Rough figures, taken from calculations and perturbed at random

- HfZrO4 in Pc, Ga-on-Hf substitution directly beside an empty O lattice site, an ordered alloy: approximate HSE06 pair binding energy at total charge -3 1.41 eV
- β-Ga2O3, Cl_O-Mg_Ga complex: approximate HSE06 binding energy of the neutral pair 3.7 eV
- 3C-SiC in F-43m, C atom occupying a Si site next to a P_Si substitution: approximate HSE06 binding energy for E_F pinned at the valence band's top -0.09 eV
- zinc-blende GaAs, In_Ga substitutional defect and O occupying one As site on neighbouring sites: approximate HSE06 (remark: the host may rearrange around O_As(-1)) binding energy (positive if they attract) (Fermi level at the conduction band's bottom) 0.28 eV
- rhombohedral LaAlO3 in R-3c, O vacancy beside Sr in place of one La atom: approximate HSE06 binding energy for all-neutral constituents 3.99 eV
- wurtzite GaN in P63mc, C substituting for N in the first coordination shell of one F atom in place of a host N atom: approximate HSE06 binding energy (positive if they attract) (C_N(-1) + F_N(0) → C_N–F_N(-1)) 0.56 eV
- m-HfO2, nearest-neighbor pair of a Cu interstitial and a Ca_Hf substitution: approximate HSE06 binding energy for E_F pinned at mid-gap 1.26 eV
- silicon, interstitial Si atom and substitutional Zn on the Si site on neighbouring sites: approximate HSE06 (remark: Zn_Si–Si_i(0) has rearranged away from the named sites) binding energy for Zn_Si(-2) + Si_i(+2) → Zn_Si–Si_i(0) 3.6 eV
- α-quartz SiO2 in P3221, first-neighbour pair formed by the O monovacancy and substitutional P on the Si site: approximate HSE06 (remark: the host may rearrange around P_Si–v_O(+2)) binding energy of the pair in charge state +2 0.09 eV
- theta-Al2O3, F_O-N_O pair: approximate HSE06 fixed-charge binding energy (q = -2) 0.01 eV
- wurtzite ZnO, F replacing an O atom next to an In atom occupying a Zn site: approximate HSE06 binding energy associated with F_O(+1) + In_Zn(+1) → F_O–In_Zn(+2) -0.54 eV
- bixbyite In2O3, Zr on In's site next to a vacancy of In: approximate HSE06 (remark: the host may rearrange around Zr_In–v_In(+1)) binding energy (positive if they attract) (Zr_In(+1) + v_In(0) → Zr_In–v_In(+1)) 0.36 eV